Estimated by a model fitted to DFT

With estimated r2SCAN+rVV10, we obtain for Pb(001) on TiSi2(001) (C49 structure) (remark: this method has passed no lab check, and failed one on pairs that react) a work of separation of 1.22 J/m².
With estimated r2SCAN+rVV10, we obtain for LaNi₂(100) deposited on Na₄OI₂(001) (remark: this method failed a lab check: work of separation) a work of separation of 0.4 J/m².
Calculations on CdO(100) deposited on Ca₄Sb₂O(001) with estimated r2SCAN+rVV10 yield a work of separation of 1.11 J/m².
With estimated r2SCAN+rVV10, we obtain for YGe₃(010) deposited on TiAl(101) a work of separation of 3.44 J/m².
With estimated r2SCAN+rVV10, we obtain for P42/mnm TaO2(100) on I4/mmm MoSi2(001) a work of separation of 1.47 J/m².
Calculations on NiB(111) deposited on HfH₂(112) with estimated r2SCAN+rVV10 yield a work of separation of 2.87 J/m².
Calculations on TiAl(110) deposited on MnGa(001) with estimated r2SCAN+rVV10 yield a work of separation of 4.15 J/m².
Calculations on the Pd(001)/TiSi(210) interface with estimated r2SCAN+rVV10 (remark: this method has passed no lab check, and failed one on pairs that react) yield a work of separation of 4.21 J/m².
With estimated r2SCAN+rVV10, we obtain for I4/mmm TaNi2(110) on P63/mmc Li3P(10-10) (remark: this method failed a lab check: work of separation) a work of separation of 2.09 J/m².
Calculations on TiRe(100) deposited on YGe(001) with estimated r2SCAN+rVV10 yield a work of separation of 3.46 J/m².
Calculations on Si(100) deposited on CdP₂(110) with estimated r2SCAN+rVV10 yield a work of separation of 1.48 J/m².
Calculations on Pm-3m ErMg(111) on P63/mmc TaS2(0001) with estimated r2SCAN+rVV10 yield a work of separation of 3.05 J/m².
With estimated r2SCAN+rVV10, we obtain for Cu₂GeSe₃(010) deposited on Ca₃SnO(110) a work of separation of 1.53 J/m².
With estimated r2SCAN+rVV10, we obtain for Ni₃Sn₄(100) deposited on Hf₃Si₂(111) a work of separation of 3.35 J/m².
Calculations on Fm-3m Ba2MgWO6(111) on P-3m1 MgI2(0001) with estimated r2SCAN+rVV10 yield a work of separation of 0.36 J/m².
Calculations on YSF(10-10) deposited on ThOTe(001) with estimated r2SCAN+rVV10 yield a work of separation of 0.31 J/m².
Calculations on Ti₃Al(10-10) deposited on NiB(010) with estimated r2SCAN+rVV10 yield a work of separation of 4.06 J/m².
With estimated r2SCAN+rVV10, we obtain for LaInO₃(100) deposited on LaSeF(10-12) a work of separation of 1.72 J/m².
With estimated r2SCAN+rVV10, we obtain for Pt(110) deposited on La₂O₂Se(0001) (remark: this method failed a lab check: work of separation) a work of separation of 1.72 J/m².
With estimated r2SCAN+rVV10, we obtain for Sr(001) on PtSi(111) (MnP structure) (remark: this method has passed no lab check, and failed one on pairs that react) a work of separation of 2.19 J/m².
With estimated r2SCAN+rVV10, we obtain for MoSi₂(001) deposited on GeF₂(011) (remark: this method failed a lab check: work of separation) a work of separation of 0.97 J/m².
With estimated r2SCAN+rVV10, we obtain for Mn₅Ge₃(10-10) deposited on RbAlF₄(001) (remark: this method failed a lab check: work of separation) a work of separation of 0.2 J/m².
With estimated r2SCAN+rVV10, we obtain for WC(10-10) deposited on LaZn(110) a work of separation of 3.36 J/m².
With estimated r2SCAN+rVV10, we obtain for P-6m2 MoC(11-20) on Pmmn TaNi3(010) a work of separation of 4.56 J/m².